Approximate values from a learned model for materials that may not exist (not first-principles results):

crystal & space group & system & functional & remark & result \\
\hline
Zn$_2$Fe$_3$Ru intermetallic & R$\bar{3}$m & (0001) surface plane & ML-GGA-PBEsol & - & vacuum work function 4.54 eV \\
largely disordered Re$_3$Ca in contact with amorphous HfSiO$_4$, with 4.5 O/nm² at the interface & - & - & ML-r²SCAN & a learned potential made the glass; this method failed a lab check & gate electrode EWF 3.90 eV \\
Si(110)/Zr$_2$Ga interface, with interfacial Zn & - & - & ML-r2SCAN with HSE06 band edges & this method failed a lab check & n-type Schottky barrier height 0.34 eV \\
TaC$_2$O$_6$ & P$\bar{1}$ & - & ML-r2SCAN+rVV10 & - & effective mass of electrons 1.49 m_e \\
SrTeSe$_2$ & Pm & I substituting for Se ($\mathrm{I_{Se}}$) & ML-HSE & further charges may be stable & (+1/0) donor level above the valence band 0.97 eV \\
Mo$_2$Al intermetallic & P6$_3$/mmc & neutral vacancy on the Mo sublattice ($\mathrm{V_{Mo}}$), Mo-rich & ML-r²SCAN & - & defect formation energy 2.33 eV \\
Zr$_3$Fe$_4$Cu intermetallic & P4/mmm & - & ML-r²SCAN & - & enthalpy of formation 0.04 eV per atom \\
melt-quenched amorphous 76SrO–13TiO$_2$–11BaO (mol%) & - & - & ML-r2SCAN+rVV10 & a learned potential made the glass & E-modulus 52.2 GPa \\
CdY$_2$RhO$_6$ (cadmium yttrium rhodium oxide) & P2$_1$/c & - & ML-PBEsol+U & - & electronic dielectric constant 7.61 \\
CoBaSe (cobalt barium selenide) & Immm & (0 0 1) surface plane & ML-RPBE & - & energy of hydrogen adsorption with the revised Perdew–Burke–Ernzerhof (RPBE) functional 0.05 eV \\
melt-quenched amorphous P$_{0.73}$Mg$_{0.27}$O$_{0.663}$N$_{0.954}$ & - & - & ML-r2SCAN+rVV10 & a learned potential made the glass & mass density (ρ) 2.96 g/cm^3 \\
CaH(OH) & P2$_1$ & neutral vacancy on the Ca sublattice ($\mathrm{V_{Ca}}$), Ca-rich & ML-r2SCAN+rVV10 & - & defect formation energy 5.88 eV \\
SrTa6AsSe2S12 & P-6 & - & ML-r2SCAN+rVV10 & - & estimated band gap 0.00 eV \\
PbHfO$_3$–BaTiO$_3$ heterointerface, (001) orientation, at the in-plane lattice constant of SrHfO$_3$ & - & - & an ML model of a dielectric-dependent hybrid + spin-orbit coupling & this method failed a lab check & band offset CBM(BaTiO$_3$) − CBM(PbHfO$_3$) -0.84 eV \\
Ga$_3$Pd$_7$S$_4$O$_7$ & P4/mcc & - & ML-r2SCAN+rVV10 & - & bulk modulus 128 GPa \\
P21/c Pt5Se4(001) on C2/m AlNbO4(001) & - & - & ML-r2SCAN+rVV10 with HSE06 band edges & this method failed a lab check & n-type Schottky barrier height 1.67 eV \\
V$_2$PdPt intermetallic & Cmmm & - & ML-r²SCAN & - & unscreened plasma frequency 4.24 eV \\
Rb2CuOF5 & I4mm & - & ML-r2SCAN+U & - & effective mass of holes 9.9 m_e \\
Zr$_{13}$Nb$_{18}$C$_{18}$Se$_2$O$_3$ & P$\bar{3}$m1 & - & ML-r²SCAN & - & estimated band gap 0.00 eV \\
a-Hf$_{73}$B$_{10}$Si$_8$P$_9$ & - & - & ML-r²SCAN & a learned potential made the glass & mass density (ρ) 12.43 g/cm^3 \\
Cs$_2$TbInBr$_6$ (cesium terbium indium bromide) & P2$_1$/c & - & ML-HSEsol & 4f levels left out & estimated band gap 3.73 eV \\
ScInMo$_2$O$_8$ (scandium indium molybdenum oxide) & P$\bar{3}$m1 & (10$\bar{1}$3) surface plane & ML-r²SCAN & - & ionization energy 6.97 eV \\
Sr$_3$Mo in contact with amorphous HfO$_2$ & - & - & ML-r²SCAN & a learned potential made the glass; this method failed a lab check & gate electrode EWF 3.25 eV \\
Fe4NiPd3 & C2/m & (110) surface & ML-r²SCAN & - & surface formation energy 1.97 J m⁻² \\
NiSe$_2$Cl & C2/m & - & ML-HSE & - & estimated band gap 0.00 eV \\
BaFeMo$_2$O$_8$ (barium iron molybdenum oxide) & C2/m & - & ML-r2SCANh & - & static ε$_r$ 10.2 \\
SrMgCu$_2$ intermetallic & R$\bar{3}$m & (01$\bar{1}$5) surface plane & ML-r²SCAN & - & surface formation energy 0.77 J m⁻² \\
In$_{0.5}$Al$_{0.1875}$Ga$_{0.3125}$As–GaAs$_{0.5}$Sb$_{0.5}$ heterointerface, (001) orientation, at the in-plane lattice constant of GaSb & - & - & ML-HSE06 + spin-orbit coupling & this method failed a lab check & band offset VBM(In$_{0.5}$Al$_{0.1875}$Ga$_{0.3125}$As) − VBM(GaAs$_{0.5}$Sb$_{0.5}$) -0.39 eV \\
Na$_5$Tl$_3$F$_{12}$ (sodium thallium fluoride) & P$\bar{6}$2m & - & ML-r2SCAN+U & - & estimated band gap 1.67 eV \\
melt-quenched amorphous As$_7$Si$_8$Se$_{48}$Te$_{37}$ & - & - & ML-r2SCAN+D3 & a learned potential made the glass & energy of formation per atom -0.03 eV per atom \\
amorphous Sn83Ni12Si5 oxide & - & - & ML-r²SCAN & a learned potential made the glass & static relative permittivity 14.2 \\
Pb$_5$O$_6$ (lead oxide) & P2$_1$/c & - & ML-r2SCAN and r2SCAN+rVV10 & - & static ε$_r$ 22.6 \\